# Machine-learning estimates

| Crystal | Theory | Remark | Unrelaxed work of separation [J/m²] |
|---|---|---|---|
| Nb3Be deposited on HfO2 | ML-r2SCAN | a learned potential made the glass | 3.10 |
| Y3Ni deposited on Al2O3 | ML-r2SCAN | a learned potential made the glass | 3.77 |
| Au3Mo on amorphous HfSiO4 | ML-r2SCAN | a learned potential made the glass | 0.37 |
| MoTl deposited on Al2O3 | ML-r2SCAN | a learned potential made the glass | 0.43 |
| Au3Ag deposited on ZrO2 | ML-r2SCAN | a learned potential made the glass | 0.57 |
| crystalline MnWC2 deposited on ZrO2, with 4.5 interfacial O atoms per nm² | ML-r2SCAN | a learned potential made the glass | 3.02 |
| Cu3Ti deposited on Al2O3 | ML-r2SCAN | a learned potential made the glass | 1.78 |
| Ba3Zr on amorphous Al2O3 | ML-r2SCAN | a learned potential made the glass | 2.54 |
| crystalline IrMo deposited on HfO2, with 2 interfacial O atoms per nm² | ML-r2SCAN | a learned potential made the glass | 2.91 |
| Ru3W on amorphous HfSiO4 | ML-r2SCAN | a learned potential made the glass | 1.22 |
| BiCa deposited on SiO2 | ML-r2SCAN | a learned potential made the glass | 1.22 |
| La3Ta deposited on Al2O3, with 4.5 interfacial O atoms per nm² | ML-r2SCAN | a learned potential made the glass | 3.02 |
| BeNi3 deposited on HfO2 | ML-r2SCAN | a learned potential made the glass | 2.49 |
| Y3Tl on amorphous SiO2 | ML-r2SCAN | a learned potential made the glass | 2.71 |
| W3Nb on amorphous HfO2 | ML-r2SCAN | a learned potential made the glass | 3.05 |
| AgIr deposited on HfO2 | ML-r2SCAN | a learned potential made the glass | 0.73 |
| crystalline W3HfTi4 on amorphous Al2O3 with 7 O/nm² between them | ML-r2SCAN | a learned potential made the glass | 2.26 |
| largely disordered BePt on amorphous HfO2 with 2 O/nm² between them | ML-r2SCAN | a learned potential made the glass | 3.69 |
| Bi3Ni deposited on Al2O3, with 7 interfacial O atoms per nm² | ML-r2SCAN | a learned potential made the glass | 1.87 |
| Ir3Rh deposited on Al2O3 | ML-r2SCAN | a learned potential made the glass | 1.40 |
| YTa deposited on ZrO2, with 4.5 interfacial O atoms per nm² | ML-r2SCAN | a learned potential made the glass | 4.12 |
| Zr3Si deposited on ZrO2, with 7 interfacial O atoms per nm² | ML-r2SCAN | a learned potential made the glass | 3.31 |
| Ti3Nb deposited on SiO2 | ML-r2SCAN | a learned potential made the glass | 3.35 |
| crystalline Nb3W on amorphous Al2O3 with 2 O/nm² between them | ML-r2SCAN | a learned potential made the glass | 2.59 |